Surrogate-model predictions (not first-principles results):

ML-r2SCAN+rVV10 with HSE06 band edges predicts that Fd-3m YRh2(110) on P-3m1 MgAl2C2(0001) (remark: this method failed a lab check) has an electron barrier height of 1.62 eV.
ML-r2SCAN+rVV10 with HSE06 band edges predicts that the 413 MAX phase AlTi4N3(0001)/tetragonal CaHI(001) contact (remark: this method failed a lab check) has an electron barrier height of 0.57 eV.
ML-r2SCAN+rVV10 with HSE06 band edges predicts that the cubic Ca(111)/cubic Li2S(111) contact (remark: this method failed a lab check) has an electron barrier height of 0.86 eV.
ML-r2SCAN+rVV10 with HSE06 band edges predicts that the fcc Al(100)/hexagonal InGaO3(0001) contact, fit 2 (remark: this method failed a lab check) has an electron barrier height of -0.47 eV.
ML-r2SCAN+rVV10 with HSE06 band edges gives the hexagonal NdGa2(0001)/monoclinic Zn3Mo2O9(001) contact (remark: this method failed a lab check; 4f levels left out) an electron barrier height of 0.68 eV.
ML-r2SCAN+rVV10 with HSE06 band edges gives the MAX-phase Ti2AlN(10-10)/β-Mg2V2O7(001) contact (remark: this method failed a lab check) an electron barrier height of 0.40 eV.
ML-r2SCAN+rVV10 with HSE06 band edges predicts that the hexagonal NbB2(10-11)/trigonal SrMg2As2(10-11) contact, fit 4 (remark: this method failed a lab check) has an electron barrier height of 0.81 eV.
ML-r2SCAN+rVV10 with HSE06 band edges gives the orthorhombic RuB2(001)/cubic Li2AgSb(110) contact (remark: this method failed a lab check) an electron barrier height of 0.95 eV.
ML-r2SCAN+rVV10 with HSE06 band edges predicts that the pyrite-type PdAs2(100)/monoclinic Bi2O3(10-1) contact (remark: this method failed a lab check) has an electron barrier height of 1.22 eV.
ML-r2SCAN+rVV10 with HSE06 band edges gives the L12 VIr3(100)/monoclinic Al2O3(100) contact, fit 2 (remark: this method failed a lab check) an electron barrier height of 2.36 eV.
ML-r2SCAN+rVV10 with HSE06 band edges gives the rutile IrO2(110)/X1-La2SiO5(010) contact (remark: this method failed a lab check) an electron barrier height of 4.09 eV.
ML-r2SCAN+rVV10 with HSE06 band edges predicts that the hexagonal WC(10-10)/Ruddlesden-Popper Ba2ZrS4(001) contact (remark: this method failed a lab check) has an electron barrier height of -0.53 eV.
ML-r2SCAN+rVV10 with HSE06 band edges gives the hexagonal Ta2AlC(0001)/orthorhombic Sr2PdO3(001) contact (remark: this method failed a lab check) an electron barrier height of 0.67 eV.
ML-r2SCAN+rVV10 with HSE06 band edges predicts that the orthorhombic ZrPtGe(001)/cubic Tl2PtCl6(111) contact (remark: this method failed a lab check) has an electron barrier height of 0.24 eV.
ML-r2SCAN+rVV10 with HSE06 band edges predicts that the tetragonal Hf5Te4(100)/orthorhombic BaSi2O5(100) contact (remark: this method failed a lab check) has an electron barrier height of 3.08 eV.
ML-r2SCAN+rVV10 with HSE06 band edges gives the fcc Al(111)/cubic Lu2O3(110) contact (remark: this method failed a lab check) an electron barrier height of 1.32 eV.
ML-r2SCAN+rVV10 with HSE06 band edges predicts that the C15 YPt2(111)/cubic C(100) contact, fit 2 (remark: this method failed a lab check) has an electron barrier height of 4.28 eV.
ML-r2SCAN+rVV10 with HSE06 band edges gives the fcc Al(111)/hexagonal perovskite Ba5Nb4O15(0001) contact (remark: this method failed a lab check) an electron barrier height of 0.37 eV.
ML-r2SCAN+rVV10 with HSE06 band edges gives the B2 YAg(111)/InSe(0001) (P-6m2) contact (remark: this method failed a lab check) an electron barrier height of 0.84 eV.
ML-r2SCAN+rVV10 with HSE06 band edges gives the WC-type MoP(0001)/InSe(0001) (P63/mmc) contact (remark: this method failed a lab check) an electron barrier height of 0.57 eV.
ML-r2SCAN+rVV10 with HSE06 band edges gives the tetragonal ZrSiS(001)/rock-salt LiF(100) contact (remark: this method failed a lab check) an electron barrier height of 5.58 eV.
ML-r2SCAN+rVV10 with HSE06 band edges predicts that the cubic ScPt(110)/rhombohedral GeTe(11-20) contact (remark: this method failed a lab check) has an electron barrier height of 0.53 eV.
ML-r2SCAN+rVV10 with HSE06 band edges predicts that the fcc Pt(110)/cubic BaS(100) contact (remark: this method failed a lab check) has an electron barrier height of 0.95 eV.
ML-r2SCAN+rVV10 with HSE06 band edges predicts that the hexagonal Ti(10-11)/orthorhombic Ca2Sn(100) contact (remark: this method failed a lab check) has an electron barrier height of 0.05 eV.